Compound, Symmetry, Theory, Result
SbBiS3, Pnma, ML-hybrid DFT (HSE06), below-gap reflectance 0.279
BSeS3, P21/c, ML-r²SCAN+rVV10 shifted to the HSE06 gap, n(589 nm) 2.67
Sr5Ca5Sn8Au2, "P3, no. 143", ML-DFT (r2SCAN), reflectivity for light of wavelength 650 nm 46.7 %
CrTa4S8, "P6_3/mmc, no. 194", ML-DFT (r2SCAN), interband ε2 at 5 eV 9.7